Estimates from a network trained on simulations for real and hypothetical materials (not simulated directly).

Calculations on Br1 Ca1 Cs1 I3 K1 (Pnma) (temperature: 300) with ML-r2SCAN yield an average lattice thermal conductivity κ<sub>L</sub> at 300 K without isotope scattering (Boltzmann transport equation, r2SCAN) of 0.30 W/(m·K).
Calculations on SrSc2Te4 (I-42d) with ML-r2SCAN yield an average lattice thermal conductivity κ<sub>L</sub> at 300 K without isotope scattering (Boltzmann transport equation, r2SCAN) of 0.7 W/(m·K).